Estimated by a model fitted to DFT

## InP, +2 state of interstitial Ag atoms, zinc-blende
estimated r2SCAN results
rate-limiting migration barrier: 0.54 eV

## O2Zr (space group P2_1/c, No. 14), vanadium hopping between interstitial positions, monoclinic, q=+2
surrogate DFT (r2SCAN) results
migration barrier: 2.7 eV

## GaP, Ru_int carrying total charge +3, zinc-blende
estimated r2SCAN results
migration barrier: 1.54 eV

## In0.5Ga0.5As, with In and Ga in alternate (001) planes (the real alloy is mostly random), interstitially diffusing Cd with charge +2
surrogate r2SCAN results
long-range migration barrier: 0.67 eV

## zinc-blende AlAs, interstitial W atom [+1]
ML-estimated r2SCAN results
energy barrier for diffusion (excluding formation): 1.43 eV

## SiC (space group P63mc), Li migration by the vacancy mechanism, 4H, on C's site, paired with a vacancy of C, charge +1
ML-r2SCAN results
migration barrier: 3.42 eV

## cuprite Cu2O, interstitial Ru in charge state +1
ML-r2SCAN results
migration barrier: 1.01 eV

## fcc Pt, Cr_Pt-V_Pt pair
ML-predicted r2SCAN results
rate-limiting migration barrier: 1.27 eV

## CoSi2, W_Si–V_Si complex, fluorite-type
estimated r2SCAN results
long-range migration barrier: 2.32 eV

## CaF2 (space group Fm-3m), Cr migration by the interstitial mechanism, fluorite-type, charge +1
ML-estimated r2SCAN results
migration barrier: 1.84 eV

## zinc-blende GaAs, +1 state of the interstitial W atom
ML-estimated r2SCAN results
hopping barrier for long-range diffusion: 1.14 eV

## Sc2O3 (space group Ia-3), migration of interstitial arsenic, bixbyite, charge +3
ML-estimated r2SCAN results
energy barrier for diffusion (excluding formation): 2 eV

## TiO2, F_O–V_O complex [+1], anatase
estimated r2SCAN results
migration energy: 2.23 eV

## TiSi2, Sr_Si-V_Si pair, C54
ML-r2SCAN results
migration barrier: 1.74 eV

## hexagonal La2O3, mobile interstitial Se [0]
surrogate r2SCAN results
long-range migration barrier: 0.84 eV

## fcc Ir, Pd(Ir) diffusing via V(Ir)
ML-predicted r2SCAN results
migration barrier: 2.44 eV

## WS2 (space group P63/mmc), interstitial P diffusion, bulk 2H, charge 0
ML-predicted r2SCAN results
migration barrier: 1.04 eV

## LiTaO3 (space group R3c), Br hopping via vacancies, rhombohedral, on O's site, paired with a vacancy of O, charge +3
ML-predicted r2SCAN results
kinetic barrier to long-range diffusion: 2.27 eV

## ZrSiO4 (space group I41/amd), diffusing Ge interstitials, q = 0, zircon-type
ML-estimated HSE06 results
migration enthalpy: 0.63 eV

## ZnTe (space group F-43m), W_Zn–V_Zn complex in the -2 charge state, zinc-blende
estimated r2SCAN results
diffusion barrier: 1.61 eV

## BeO (space group P63mc), Ge migration by the vacancy mechanism, wurtzite, on Be's site, paired with a vacancy of Be, charge -2
ML-r2SCAN results
migration barrier: 2.26 eV

## ZnS (space group F-43m), Mo in interstitial configuration with charge +3, zinc-blende
surrogate r2SCAN results
rate-limiting migration barrier: 1.36 eV

## CdTe, Br_i in the +1 charge state, zinc-blende
ML-predicted r2SCAN results
energy barrier for diffusion (excluding formation): 0.62 eV

## TaC (space group Fm-3m), vacancy-mediated Mo diffusion, rock-salt, on C's site, paired with a vacancy of C
ML-predicted r2SCAN results
activation energy for migration: 4.2 eV